ML-r2SCAN on a learned potential's paths predicts that Mg vacancy (V_Mg) diffusion in Mg₄IrO₆ in R-3c, rhombohedral (path: the easiest) has an E_mig of 1.07 eV.

ML-r2SCAN with HSE06 band edges gives a Sn-on-Zn antisite defect (SnZn) in Li₂ZnSnS₄ in Pmn2₁, orthorhombic (defect formation energy minimized over growth conditions) (remark: further charges may be stable) a formation energy (EF = Eg/2) of 0.79 eV.

ML-r2SCAN+rVV10 with HSE06 band edges gives a H interstitial defect (Hᵢ) in ordered MoSe₀.₅S₁.₅ in P3m1, trigonal (defect formation energy minimized over growth conditions) (remark: further charges may be stable) a formation energy (EF = Eg/2) of 1.68 eV.

ML-DFT-HSE06 predicts that In₃O₄ in P2₁2₁2, orthorhombic has a predicted energy band gap of 0.81 eV.

ML-DFT-r2SCAN predicts that a neutral Gd vacancy in Gd3Pa3Al4O18 in P2/c (Gd-rich) has an energy of formation of 14.34 eV.

an ML model of a dielectric-dependent hybrid with spin–orbit coupling predicts that the β-(AlₓGa₁₋ₓ)₂O₃ (x = 0.125)–β-Ga₂O₃ heterointerface, coherently strained to (001)-oriented β-Al₀.₇₅In₀.₅Ga₀.₇₅O₃ (remark: this method failed a lab check) has a valence-band offset (β-Al₀.₂₅Ga₁.₇₅O₃ minus β-Ga₂O₃) of 0.01 eV.

ML-r2SCAN+rVV10 predicts that AgGaSnTe₄ in I-4, tetragonal has a hole eff. mass of 0.48 m₀.

ML-r2SCAN+rVV10 gives a-TaGaSbSe (atomic ratio Ta:Ga:Sb:Se = 19:12:14:55) (remark: a learned potential made the glass) an energy of formation ΔEf of -0.58 eV atom⁻¹.

ML-DFT-r2SCAN gives Ba2SrGa4Ge2Sb2Te14 in P212121 an electron band mass of 0.52 m₀.

ML-DFT-r2SCAN predicts that a neutral vacancy on the Rh sublattice (VRh) in Co₉Ag₅As₁₂Pd₇Rh₃ in Pm, monoclinic (under rhodium-rich conditions) has an energy of formation of 1.02 eV.

ML-DFT-r2SCAN gives an Al₃Pd/a-Al₂O₃ stack (remark: a learned potential made the glass) an unrelaxed interfacial separation energy per unit area of 1.61 J/m^2.

ML-DFT-HSE06 gives a (0001) slab of NaAgCeCl₆ in P-31c, trigonal (from the bulk band edges) an ionization energy of 7.95 eV.